formula  functional  remark  static dielectric constant ε_0
Si0.92P0.05Ba0.03O2 glass  ML-DFT-r2SCAN  a learned potential made the glass  4.22
Ba0.61Hf0.27Al0.12O1.33 glass  ML-DFT-r2SCAN  a learned potential made the glass  15.1
Si0.85B0.09Hf0.06O1.96 glass  ML-DFT-r2SCAN  a learned potential made the glass  4.14
silicon boron oxynitride glass (B/(Si+B) = 0.22, N/(N+O) = 0.12)  ML-DFT-r2SCAN  a learned potential made the glass  4.03
B0.68Hf0.29Sr0.03O1.63 glass  ML-DFT-r2SCAN  a learned potential made the glass  7.7
amorphous Si96Al4 oxynitride with 63% N  ML-DFT-r2SCAN  a learned potential made the glass  7.03
S0.85As0.08Ge0.07 glass  ML-DFT-r2SCAN  a learned potential made the glass  5.38
boron calcium oxynitride glass (Ca/(B+Ca) = 0.14, N/(N+O) = 0.35)  ML-DFT-r2SCAN  a learned potential made the glass  5.96
amorphous Nb75Ta20La5 oxide  ML-DFT-r2SCAN  a learned potential made the glass  23.0
amorphous Ge15P24Te43Se18  ML-DFT-r2SCAN  a learned potential made the glass  18.8
amorphous Sn78Te22 oxide  ML-DFT-r2SCAN  a learned potential made the glass  15.3
amorphous Hf48Ta45Ti7 oxide  ML-DFT-r2SCAN  a learned potential made the glass  19.0